Machine-learned estimates follow: all values approximate what the named method would give, and none is a calculation or measurement. Some random noise has been added.

The estimated r2SCAN result for the relaxed separation work of the In(101)-on-VSi-ended V3Si(001) (A15 structure) interface carrying B at a dose of 2.8e14 cm^-2 (remark: not checked against measurements) is 1.8 J/m2.
Estimated r2SCAN work of separation for the Ni(111)/rhombohedral trifluoride-type AlF3(11-20) junction incorporating 4.3 atoms/nm² of S (remark: not checked against measurements): 0.1 J/m2.
For a layer of TiN(001) on a substrate of NaCl(001) (rock salt structure) with 1.2e15 S atoms per square centimetre sandwiched between them (remark: this method failed a lab check: a work of adhesion's change between two substrates), we find the estimated r2SCAN+rVV10 work of separation to be about 0.27 J/m2.
The estimated r2SCAN prediction for the relaxed work of separation (impurity left on the energetically preferred surface) of an interface holding O at a dose of 4.2e14 cm^-2 between RuAl(110) and YB2(10-11) (aluminium diboride structure) (remark: not checked against measurements) is 2.13 J/m2.
With the estimated r2SCAN+rVV10 functional, the relaxed interfacial work of separation for the Sn(100)/lithium niobate-type LiNbO3(11-20) stack with H at a dose of 1.2e15 cm^-2 between the layers (remark: this method failed a lab check: a work of adhesion's change between two substrates) works out to 0.27 J/m2.
This section concerns the NiAl(110)/Co2Si-type Ni2Si(210) stack with 11.3 atoms of B per square nanometre between the layers (remark: not checked against measurements), whose work of separation (relaxed, with the impurity staying on whichever surface gives the lower energy) in estimated r2SCAN is 2.7 J/m².
Question: For the Cr(110)/Zr-ended Zr2SnC(0001) (211 MAX structure) junction incorporating 9.2e14 S atoms per square centimetre (remark: this method has passed no lab check, and failed one on pairs that react), what is the relaxed work of separation (impurity left on the energetically preferred surface) in estimated r2SCAN+rVV10? Answer: about 2.72 J/m².
At the estimated r2SCAN+rVV10 level, the relaxed separation work (lower of the values for leaving the impurity on the film or on the substrate) for RuAl(110)/aluminium diboride-type ScB2(10-11) with O at a dose of 7.2e14 cm^-2 between film and substrate (remark: this method has passed no lab check, and failed one on pairs that react) is about 1.1 J/m2.
Going by estimated r2SCAN, the relaxed work of separation (cost per unit area of detaching the film, with the impurity on the more favourable face) for the Ru(0001)/B-ended ZrB2(0001) (aluminium diboride structure) junction incorporating 11.5 atoms/nm² of Mn (remark: not checked against measurements) should be about 4.06 J/m².
[estimated r2SCAN] The work of separation (relaxed separated slabs minus the joined interface, per unit area, with the impurity on its preferred side) for Ag(111) bonded to HfO2(001) (baddeleyite structure) with H at an areal density of 12.0 nm^-2 in between (remark: not checked against measurements) is 0.2 J/m2.
Based on estimated r2SCAN+rVV10, the relaxed interfacial work of separation for the Cu(111)/lithium metasilicate-type Li2SiO3(100) stack with a sheet density of 1.1e15 C atoms per cm² between the layers (remark: this method failed a lab check: a work of adhesion's change between two substrates) is estimated at 0.21 J/m2.
Estimated r2SCAN+rVV10 film-substrate work of separation (including relaxation, with the impurity remaining on the surface where it is more stable) for In(101) on Co2Si-type Ni2Si(210) with 1.2e15 Cl atoms per square centimetre between them (remark: this method has passed no lab check, and failed one on pairs that react): about 0.6 J/m2.
Within the estimated r2SCAN approximation, the relaxed work of separation (impurity left on the energetically preferred surface) for delafossite-type PdCoO2(01-12) coated with Pd(111), with O at a coverage of 1/3 ML at the boundary (remark: not checked against measurements) takes the value 1.3 J/m2.
The estimated r2SCAN+rVV10 result for the relaxed work of separation (cost per unit area of detaching the film, with the impurity on the more favourable face) of the Mo(110)/ScPO4(100) (zircon structure) junction incorporating a sheet density of 1.2e15 C atoms per cm² (remark: this method failed a lab check: a work of adhesion's change between two substrates) is 0.8 J/m2.
Here the impurity-modified work of separation for a layer of Au(001) on a substrate of W2C(101) (ζ-Fe2N structure) with Cl at a dose of 1.3e15 cm^-2 sandwiched between them (remark: this method has passed no lab check, and failed one on pairs that react) is given by estimated r2SCAN+rVV10 as about 0.83 J/m2.
